compound & space group & case & functional & remark & result \\
\hline
C12H12WN2O6 & Cc & - & ML-r²SCAN+rVV10 & - & bulk modulus 16.9 GPa \\
GaPO₄(011̄2)/Cd(0001) interface & - & - & ML-r²SCAN+rVV10 with HSE06 band edges & - & electron barrier 2.28 eV \\
Cu₂Al₂TeS₃ & C2, monoclinic & interstitial H atom & an ML model of the study of a defect (r²SCAN, against HSE06's band edges) & further charges may be stable & defect's formation energy in mid-gap, under the growth that favours it 1.65 eV \\
ErNp2V3O12 & P-1 & Np migration by the vacancy mechanism, charge: 3, path: the easiest & ML-HSE06 on a learned potential's paths & - & migration barrier 2.69 eV \\
fcc Cu & - & Si in dilute solid solution & ML-r2SCAN & - & heat of solution from its element -0.22 eV \\
crystalline AgIr deposited on a-ZrO₂ & - & - & ML-r2SCAN & a learned potential made the glass & unrelaxed work of separation 1.10 J/m² \\
Au₂Ga–GaP(110) interface & - & - & ML-r²SCAN with HSE06 band edges & this method failed a lab check & electron barrier 1.50 eV \\
R-3c AlF3(10-14) on Pa-3 PtAs2(110) & - & - & ML-r²SCAN+rVV10 with HSE06 band edges & - & valence offset (film less substrate) -6.45 eV \\
bismuth zirconium sulfide (BiZr₂S₆) & C2/m, monoclinic & - & ML-r²SCAN+rVV10 & - & formation energy -1.24 eV/atom \\
PbSnO3/KNbO3 on YAl0.25Lu0.75O3(001) & - & - & an ML model of a dielectric-dependent hybrid + SOC & this method failed a lab check & hole barrier from the first layer into the second 0.40 eV \\
platinum germanide (Pt₂Ge) & P3̄, trigonal & (022̄1) surface & ML-r2SCAN & - & work function 5.09 eV \\
potassium barium uranium sulfide (KBaUS₄) & I4mm, tetragonal & (001) surface & ML-r2SCAN & - & ionization potential 4.14 eV \\
Rb2ScTe2Br & P-3m1 & - & ML-r²SCAN+rVV10 & - & formation energy -1.61 eV/atom \\
P4/nmm SrTiN2(001) on R-3m Cs2O(0001), fit 2 & - & - & ML-r²SCAN+rVV10 with HSE06 band edges & - & valence offset (film less substrate) -0.52 eV \\
W-Ta compound W₄Ta₃ & I4/mmm, tetragonal & - & ML-r2SCAN & - & formation energy -0.09 eV/atom \\
Y16Ga2Si3Hg & Cmm2 & - & ML-r2SCAN & - & plasma frequency 1.32 eV \\
Co₆OF₁₁ & Amm2, orthorhombic & - & ML-r²SCAN+U & - & formation energy -2.19 eV/atom \\
Hf₄CrInTe₄Se₄ & P1, triclinic & - & ML-r²SCAN+U & without LO-TO splitting & highest zone-center phonon 234 cm-1 \\
titanium zinc silicide (Ti₂ZnSi) & P2₁/m, monoclinic & - & ML-r2SCAN & - & plasma energy in r2SCAN 3.57 eV \\
zirconium zinc antimonide (Zr₁₂Zn₃Sb) & Fm3̄, cubic & (210) surface & ML-r2SCAN & - & surface energy 1.74 J/m2 \\
SrLaAgHgO₄ & P2/m, monoclinic & diffusion of interstitial Sr, ion charge: 2, path: the easiest & ML-r²SCAN on a learned potential's paths & - & migration barrier 0.65 eV \\
baddeleyite-structured ZrO₂(111)/Cu(111) interface & - & - & ML-r²SCAN+rVV10 & this method failed a lab check & work of separation 0.95 J/m² \\
Sm3LuS6 & Cmc21 & (021) surface & ML-r2SCAN & - & surface energy 0.69 J/m2 \\
Si₀.₆₁La₀.₃₉O₁.₈₀₅ glass & - & - & ML-r2SCAN & a learned potential made the glass & formation energy -3.26 eV/atom \\